Estimated by a model fitted to DFT

| Formula | Functional | Remark | Work of separation (WoS) [J/m²] |
|---|---|---|---|
| Nb3Pt(100)/TiGa3(112) | ML-r2SCAN+rVV10 | - | 4.14 |
| LaH2(110)/KErTe2(10-14) | ML-r2SCAN+rVV10 | this method failed a lab check: work of separation | 0.87 |
| Al(110)/PaIr3(100) | ML-r2SCAN+rVV10 | - | 5.38 |
| CdSnP2(110)/SrBi2O4(100) | ML-r2SCAN+rVV10 | - | 0.54 |
| LaPt2(110)/Be(0001) | ML-r2SCAN+rVV10 | - | 3.15 |
| cubic La(111)/LiC(101) | ML-r2SCAN+rVV10 | this method failed a lab check: work of separation | 1.34 |
| SrO(100)/AgTaF6(001) | ML-r2SCAN+rVV10 | - | 0.97 |
| P-62m Pd2Ge(11-21) on Pnna BiNbO4(010) | ML-r2SCAN+rVV10 | this method failed a lab check: work of separation | 0.94 |
| I4/mcm Cr5B3(101) on P63/mmc C(0001) | ML-r2SCAN+rVV10 | - | 1.01 |
| AgGaS2(110)/Sr2PdO3(001) | ML-r2SCAN+rVV10 | - | 0.69 |
| Ir(100)/Ta4N5(100) | ML-r2SCAN+rVV10 | - | 4.28 |
| Cd(0001)/K2SO4(100) | ML-r2SCAN+rVV10 | this method failed a lab check: work of separation | 0.29 |
| MgF2(110)/Li3Sb(110) | ML-r2SCAN+rVV10 | - | 1.1 |
| MnPt(110)/ScTe(10-13) | ML-r2SCAN+rVV10 | - | 2.47 |
| ScB12(100)/tetragonal ZrO2(100) | ML-r2SCAN+rVV10 | this method failed a lab check: work of separation | 2.06 |
| Sc2C(0001)/rhombohedral CuAlO2(11-20) | ML-r2SCAN+rVV10 | this method failed a lab check: work of separation | 2.18 |
| ScPd3(100)/ZrTe3(001) | ML-r2SCAN+rVV10 | - | 1.95 |
| P42/mnm Ti2N(210) on I4/mcm CoSn2(100) | ML-r2SCAN+rVV10 | - | 2.43 |
| Bi4Se3(0001)/VRh3(110) | ML-r2SCAN+rVV10 | - | 2.56 |
| NdCd(111)/Ta5N6(0001) | ML-r2SCAN+rVV10 | - | 3.45 |
| Pd(100)/La10Si8O3(10-10) | ML-r2SCAN+rVV10 | - | 3.85 |
| LiPd(10-11)/hexagonal La(0001) | ML-r2SCAN+rVV10 | - | 2.07 |
| P-3m1 ZrS2(0001) on R-3m Bi2Te2Se(0001) | ML-r2SCAN+rVV10 | - | 0.24 |
| CuAu(101)/Y2C(0001) | ML-r2SCAN+rVV10 | - | 3.12 |